Estimates, from a fitted model

For each compound: ML-estimated Debye temperature Θ_D [K]; ML-estimated total thermal conductivity [W/(m K)]; ML-estimated melting temperature T_m [K]; ML-estimated volume per atom [Å³ per atom]; ML-estimated bulk modulus B [GPa]
Mo5GeP2 is 437 14 2000 14.44 244
NdIn4Ag is 205 24 1000 24.1 60
YbRh3Ge2 is 341 22 1900 16.30 169
Sr2CuTe0.42W0.58O6 is 388 2.1 1800 12.48 133
K4Pt4Si19 is 374 11 1200 19.24 88
Zn3Sb1.99Se0.01 is 208 1.9 900 23.9 52
Ti1.108Fe1.222Sb0.99As0.01 is 360 10 1600 16.66 124
Dy4RhYb is 162 0.73 1200 28.7 48.8
GePtRh is 265 6.5 1400 14.46 213
Pr2H3Ga is 340 13 1400 15.97 69
Pt3Pb4 [R-3m] is 159 21 1000 22.6 94
EuMn1.85Mg0.15As2 is 263 3.8 1600 22.8 49.7
GdSnAg2 is 198 21 1400 21.6 75
Cd6Zn2Ga2Mn3Te14 is 176 1.3 1100 31.1 39.4
Ga3As2P is 369 16 1400 21.8 79
CuTiMnN is 486 13 1600 11.42 167